Estimates for ideal, clean interfaces

TaSi$_{2}$ (0001) on top of AlGaAs$_{2}$ (001) [zincblende (100)]
functional: ML-predicted r²SCAN+rVV10
remark: this method failed a lab check: work of separation
interfacial work of separation: 1.76 J m⁻²

TaN (11$\bar{2}$0) [P$\bar{6}$2m] on top of Sr$_{2}$Nb$_{5}$O$_{9}$ (001)
functional: ML-predicted r²SCAN+rVV10
interfacial work of separation: 2.15 J m⁻²

PtSi (100) on top of Gd$_{2}$BiO$_{2}$ (101)
functional: ML-predicted r²SCAN+rVV10
interfacial work of separation: 1.73 J m⁻²

Pm-3m YbHg(100) on Fm-3m SrCl2(111)
functional: ML-predicted r²SCAN+rVV10
remark: this method failed a lab check: work of separation
interfacial work of separation: 0.35 J m⁻²

CaCN$_{2}$ (11$\bar{2}$0) on top of MgB$_{7}$ (001)
functional: ML-predicted r²SCAN+rVV10
interfacial work of separation: 1.27 J m⁻²

C2/m Hf2Te(001) on I4/mmm TiAl3(001)
functional: ML-predicted r²SCAN+rVV10
interfacial work of separation: 2.05 J m⁻²

PdCu$_{3}$ (100) on top of Fe (100)
functional: ML-predicted r²SCAN+rVV10
interfacial work of separation: 3.05 J m⁻²

Pt (111) on top of ZrW$_{2}$ (111)
functional: ML-predicted r²SCAN+rVV10
interfacial work of separation: 6.15 J m⁻²

SrSn (010) on top of Ag$_{2}$BaS$_{2}$ (0001)
functional: ML-predicted r²SCAN+rVV10
remark: this method failed a lab check: work of separation
interfacial work of separation: 1.15 J m⁻²

CaZnF$_{4}$ (112) on top of CuAlS$_{2}$ (101)
functional: ML-predicted r²SCAN+rVV10
interfacial work of separation: 1.02 J m⁻²

Au (111)/TiAl-ended Ti$_{3}$AlN (111)
functional: ML-predicted r²SCAN+rVV10
remark: this method has passed no lab check, and failed one on pairs that react
interfacial work of separation: 3.32 J m⁻²

R3m Sb2TeSe2(0001) on P63/mmc InSe(0001)
functional: ML-predicted r²SCAN+rVV10
interfacial work of separation: 0.28 J m⁻²

Ti$_{3}$AlC (100) on top of RbDyS$_{2}$ (0001)
functional: ML-predicted r²SCAN+rVV10
remark: this method failed a lab check: work of separation
interfacial work of separation: 0.28 J m⁻²

Pm-3m RuAl(110) on P42/mnm GeO2(100)
functional: ML-predicted r²SCAN+rVV10
remark: this method failed a lab check: work of separation
interfacial work of separation: 2.85 J m⁻²

Ru$_{2}$B$_{3}$ (10$\bar{1}$0) on top of AgInS$_{2}$ (101)
functional: ML-predicted r²SCAN+rVV10
remark: this method failed a lab check: work of separation
interfacial work of separation: 1.79 J m⁻²

TiRe (110) on top of HfSi$_{2}$ (010)
functional: ML-predicted r²SCAN+rVV10
interfacial work of separation: 5.1 J m⁻²

La$_{2}$O$_{2}$S (01$\bar{1}$1) on top of Ba$_{3}$P$_{4}$ (010)
functional: ML-predicted r²SCAN+rVV10
interfacial work of separation: 0.61 J m⁻²

P-3m1 Ag2F(10-10) on I4/mcm Co2B(110)
functional: ML-predicted r²SCAN+rVV10
interfacial work of separation: 2.41 J m⁻²

HoAs (100) on top of ScNi$_{2}$ (110)
functional: ML-predicted r²SCAN+rVV10
interfacial work of separation: 2.41 J m⁻²

ErMg (110) on top of Pt (100)
functional: ML-predicted r²SCAN+rVV10
interfacial work of separation: 5.16 J m⁻²

MgTe$_{2}$O$_{5}$ (110) on top of Zr$_{3}$GeO$_{8}$ (101)
functional: ML-predicted r²SCAN+rVV10
interfacial work of separation: 1.01 J m⁻²

Ti$_{2}$N (110) on top of TaO$_{2}$ (100)
functional: ML-predicted r²SCAN+rVV10
interfacial work of separation: 2.56 J m⁻²

SnO (001) on top of rhombohedral LaAlO$_{3}$ (01$\bar{1}$2)
functional: ML-predicted r²SCAN+rVV10
interfacial work of separation: 0.56 J m⁻²

P-62m Pd2Si(0001) on P63/mmc TaS2(0001)
functional: ML-predicted r²SCAN+rVV10
interfacial work of separation: 1.64 J m⁻²